Properties predicted by machine learning for materials that may not exist

When the point defect Sr_Ag in AgInSe₂ in I-42d (in the growth regime where the defect forms most readily) is calculated with ML-r2SCAN+rVV10 with HSE06 band edges (remark: further charges may be stable), the energy of defect formation with the Fermi level at the gap centre is 0.98 eV.
When Cl on O's site in La2WO6 in Pmn21 (in the growth that favours it most) is calculated with ML-r2SCAN with HSE06 band edges (remark: further charges may be stable), the energy of defect formation with the Fermi level at the gap centre is 0.27 eV.
When P on Rb's site in Rb3PS4 in Pnma (in the growth that favours it most) is calculated with ML-r2SCAN with HSE06 band edges (remark: further charges may be stable), the energy of defect formation with the Fermi level at the gap centre is 1.73 eV.
When the point defect V_O in Mg₅O₄(OH)₂ in P-3m1 (in the growth regime where the defect forms most readily) is calculated with ML-r2SCAN with HSE06 band edges (remark: further charges may be stable), the energy of defect formation with the Fermi level at the gap centre is 2.53 eV.
When the point defect V_Cu in CuIn₅S₈ in P-42m (in the growth regime where the defect forms most readily) is calculated with ML-r2SCAN with HSE06 band edges (remark: further charges may be stable), the energy of defect formation with the Fermi level at the gap centre is 0.60 eV.
We ran ML-r2SCAN with HSE06 band edges on interstitial O in Bi6HfO8(AsO4)2 in C2 (in the growth that favours it most) (remark: further charges may be stable) and found that its energy of defect formation with the Fermi level at the gap centre is 1.49 eV.
We ran ML-r2SCAN+rVV10 with HSE06 band edges on the point defect Te_S in Cu₂Al₂Te₃S in C2 (in the growth regime where the defect forms most readily) (remark: further charges may be stable) and found that its energy of defect formation with the Fermi level at the gap centre is -0.06 eV.
We ran an ML model of the study of a defect (r2SCAN+rVV10, against HSE06's band edges) on the point defect Hᵢ in Hg₂Cd₂MgSe₅ in I-4m2 (remark: further charges may be stable) and found that its defect formation energy E_f (EF at midgap, most favorable chemical potentials) is 0.99 eV.
When S on P's site in FeP2 in Pnnm (in the growth that favours it most) is calculated with ML-r2SCAN with HSE06 band edges (remark: further charges may be stable), the energy of defect formation with the Fermi level at the gap centre is 0.23 eV.
We ran an ML model of the study of a defect (r2SCAN, against HSE06's band edges) on the point defect Fe_Sc in Sc₆WO₁₂ in R-3 (remark: further charges may be stable) and found that its defect formation energy E_f (EF at midgap, most favorable chemical potentials) is 0.45 eV.
We ran ML-r2SCAN with HSE06 band edges on the point defect Hf_Ta in Ca₂TaN₃ in P-1 (in the growth regime where the defect forms most readily) (remark: further charges may be stable) and found that its energy of defect formation with the Fermi level at the gap centre is 0.25 eV.
We ran ML-r2SCAN with HSE06 band edges on the point defect Alᵢ in AlVO₄ in C2/c (in the growth regime where the defect forms most readily) (remark: further charges may be stable) and found that its energy of defect formation with the Fermi level at the gap centre is 1.62 eV.